La4MgSbPt8 [P4/mmm, tetragonal]
functional: ML-r2SCAN
ρλ along the most favorable axis: 20 ×10⁻¹⁶ Ω m²

amorphous Sb73Zr11Ta11Zn5 oxide
functional: ML-r2SCAN+rVV10
remark: a learned potential made the glass
average bond distance: 1.99 angstrom

NiZrLi6As4 [I222, orthorhombic]
functional: ML-r2SCAN+rVV10
magnetization M: 0.00 μB/atom

Ca21Zn7Ge21B2 [P63/mmc]
functional: ML-r2SCAN
elastic tensor component C11: 110 GPa

Os2WSi [P4/mmm]
functional: ML-r2SCAN
universal anisotropy index A^U: 0.27

LiH3F4 [R-3c], at 300 K
functional: ML-r2SCAN+rVV10
volumetric specific heat at constant volume: 2.8 MJ/(m³ K)

HfPtZr4 [P4/mmm, tetragonal]
functional: ML-r2SCAN
width of the energy range where the principal components of Re ε differ in sign: 0.00 eV

CuMn2Ge2 [Pmma, orthorhombic]
functional: ML-r2SCAN
universal anisotropy index A^U: 0.27

IrMo2B6 [Cmcm, orthorhombic]
functional: ML-r2SCAN
mass per unit volume: 9 g/cm3

Mg2Fr3CsI8 [Pm, monoclinic]
functional: ML-HSE06
estimated band gap in the presence of spin-orbit coupling: 4.1 eV

Ba3Mg4 [I4/mmm]
functional: ML-r2SCAN
mass per unit volume: 3.0 g/cm3

ZnVN2 [Cmc21], neutral N vacancy
functional: ML-r2SCAN
net moment change per monovacancy (ΔM_vac): 1.29 μB

Hf2NiTeMo [Cmcm]
functional: ML-r2SCAN
figure of merit ρ0λ: 20 ×10⁻¹⁶ Ω m²

IrRbCl4 [C2/m, monoclinic]
functional: ML-r2SCAN+rVV10
mass per unit volume: 4.4 g/cm3

Ir2BaGeP [I4mm, tetragonal]
functional: ML-r2SCAN
ε2 at 5 eV excluding the intraband (Drude) term: 7.7

VNi7Al24O32 [Pm-3m, cubic]
functional: ML-r2SCAN+U
modulus of elasticity: 279 GPa

TiLu4S4Se4 [C2/m, monoclinic]
functional: ML-r2SCAN
estimated direct band gap deformation potential ∂Eg,dir/∂ln V: 2.1 eV

NbRuSb(100) [F-43m]/GeO2(100) [P42/mnm]
functional: ML-r2SCAN+rVV10 with HSE06 band edges
conduction-band edge of NbRuSb above that of GeO2: 0.4 eV

BiCl3 [Fd-3m]
functional: ML-r2SCAN
hole polaron coupling constant (Froehlich alpha): 7

SnP2O4 [P21/c, monoclinic]
functional: ML-r2SCAN
hole effective mass along c: 1.2 m_0

La4Se3S3O18 [C2/m, monoclinic]
functional: ML-r2SCAN + spin-orbit coupling
conduction-band spin-splitting constant α: 0.000 eV Å

TiMgTeO6 [P-31c, trigonal]
functional: ML-r2SCAN shifted to the HSE06 gap
birefringence at 589 nm: 0.19

RhW5Se [P4/mmm, tetragonal]
functional: ML-r2SCAN
elastic tensor component C33: 210 GPa

Ca3YbSi6Ag2Pd4 [Amm2, orthorhombic]
functional: ML-r2SCAN
optical reflectivity R at 633 nm: 58 %